{"compound": "triclinic Ag1 Al1 O8 Si3", "space_group": "P-1, No. 2", "method": "ML-r2SCAN meta-GGA", "ε_∞ (r2SCAN)": 2.5}
{"compound": "cubic Lu1 Mg2 O6 Ta1", "space_group": "Fm-3m, No. 225", "method": "ML-HSE06 hybrid DFT", "electronic part of the relative permittivity (ε_el)": 3.8}
{"compound": "trigonal I2 Mg1", "space_group": "P-3m1, No. 164", "method": "ML-HSE06 hybrid DFT", "electronic part of the relative permittivity (ε_el)": 4.0}
{"compound": "rhombohedral Ag3 H1 S2", "space_group": "R-3m, No. 166", "method": "ML-HSE06 hybrid DFT", "electronic part of the relative permittivity (ε_el)": 5.4}